A fitted model's guesses

- AlxGa1−xAs (x = 0.3125)/InxAl1−xP (x = 0.25) interface grown on GaAs(110): ML-HSE06 + SOC (remark: this method failed a lab check) conduction band offset of In0.25Al0.75P with respect to Al0.3125Ga0.6875As -0.24 eV